Rough figures, taken from calculations and perturbed at random

{"formula": "rutile O2Ti", "case": "Sn diffusing interstitially, q = +4", "xc": "approximate r2SCAN meta-GGA", "migration energy along [1 0 0] [eV]": 1.19}
{"formula": "zincblende BN", "case": "Ge diffusing interstitially, q = +2", "xc": "approximate r2SCAN meta-GGA", "ΔEm for 3D migration [eV]": 5.51}
{"formula": "zincblende TeZn", "case": "Ge diffusing interstitially, q = +2", "xc": "approximate r2SCAN meta-GGA", "ΔEm for 3D migration [eV]": 1.38}